Surrogate-model predictions for materials that may not exist:

When a (112)-oriented surface of Gd4Hf3O12 (space group P-1, #2) is calculated with ML-DFT-r2SCAN, the valence band maximum below the vacuum level is 6.2 eV.